Surrogate-model predictions

Crystal	Space group	Case	Theory	Remark	Result
Si2N2O	Cmc21	As on N's site next to interstitial Cu	ML-HSE06 hybrid DFT	-	binding energy of the complex for Fermi level at the valence band maximum (positive if bound) -1.07 eV
Si	-	Lu–vacancy pair moving on the Si sublattice, 2- charge state	estimated HSE06 hybrid DFT	-	migration barrier 2.47 eV
tetragonal SrTiO3	I4/mcm	Ba on Ti's site next to interstitial F	ML-estimated HSE06 hybrid DFT	shallow levels aren't counted	(-1/0) acceptor level below the conduction band 2.71 eV
α-Al2O3	-	(N(O) + C(i)) complex	ML-HSE06 hybrid DFT	shallow levels aren't counted	(+1/+3) transition level above the valence band 2.63 eV
Ge	-	(S(Ge) + Te(Ge)) complex	ML-estimated HSE06 hybrid DFT	shallow levels aren't counted	(0/+2) transition level above the valence band 0.65 eV
alpha-quartz GeO2	P3121	As on Ge's site next to interstitial Co	ML-predicted HSE06 hybrid DFT	-	binding energy of the complex for As(Ge) (q = +1) + Co(i) (q = +1) -> (As(Ge)-Co(i)) (q = +2) (positive if bound) -0.83 eV
2H-WSe2	-	(Na(W) + Si(Se)) complex	estimated HSE06 hybrid DFT	-	binding energy of the complex for Na(W) (q = -1) + Si(Se) (q = -1) -> (Na(W)-Si(Se)) (q = -2) (positive if bound) 0.81 eV
anatase TiO2	-	(F(O) + Sr(Ti)) complex	estimated HSE06 hybrid DFT	shallow levels aren't counted	(+1/+2) double donor level above the valence band 0.76 eV